Rough figures, taken from calculations and perturbed at random

When a complex of P substituting for Si and Ti substituting for Si (PSi–TiSi) in β-Si3N4 [P6_3/m] is calculated with approximate HSE06, the (0/+) charge transition level above the VBM is 3.17 eV. When a complex of Ti substituting for Hf and N at an interstitial site (Ti_Hf–N_i) in monoclinic HfO2 is calculated with approximate HSE06 (remark: Ti_Hf–N_i can rearrange into a lower defect), the (−/+) charge transition level above the VBM is 2.94 eV.